# Properties predicted by machine learning for real and hypothetical materials (not simulated directly)

Calculations on Nb(110) on Pt2Si(112) (ThH2 structure) with ML-r²SCAN+rVV10 (remark: this method failed a lab check) yield a W$_{ad}$ (capped at 2γ_metal) of 4.26 J/m2.
With ML-r²SCAN+rVV10, we obtain for trigonal Cs$_3$Mg$_2$CdBr$_9$ [P-3m1] a hole effective mass m$_h$* in the (001) plane of 1.48 m_e.
Calculations on MgVSiO4 [P4122] with ML-r2SCAN yield an energy advantage of parallel spin alignment over the best alternative arrangement of -298 meV per magnetic atom.
Calculations on AgBi5Te2 [P-3m1] with ML-r²SCAN+rVV10 yield a magnetic moment of 0.000 Bohr magnetons per atom.
Calculations on Ba2(AlS3)I [R-3c] with ML-r2SCAN yield a hole effective mass m$_h$* in the (001) plane of 1.83 m_e.
Calculations on triclinic FrGaH$_3$ [P-1] with ML-DD-r²SCANH with spin-orbit coupling yield an excess of the smallest direct bandgap over the fundamental bandgap at the DD-r2SCANH level of 0.120 eV.
With ML-r²SCAN+rVV10, we obtain for triclinic Cs$_4$SnGeAs$_4$ [P1] (300 K) a lattice thermal conductivity κ$_L$ for 100 nm grains of 0.357 W m-1 K-1.
Calculations on hexagonal Ba$_3$Sb$_2$As [P-62m] (300 K) with ML-r²SCAN+rVV10 yield a lattice thermal conductivity along [001] of 2.14 W m-1 K-1.
Calculations on P63/mmc CuAlO2(10-10) on Pnma SrSnO3(001) with ML-r²SCAN+rVV10 yield a dipole potential step across the interface of 0.77 eV.
With ML-r2SCAN, we obtain for trigonal NaSrGaF$_6$ [P312] a hole effective mass m$_h$* in the (001) plane of 23.1 m_e.
Calculations on triclinic Ni$_2$CoTi$_3$(PO$_4$)$_6$ [P1] with ML-r²SCAN+U yield an estimated smallest direct gap of 1.89 eV.
Calculations on orthorhombic Sr$_4$P$_3$ [Pbam] with ML-r²SCAN+rVV10 yield an elastic constant C$_{12}$ of 26 GPa.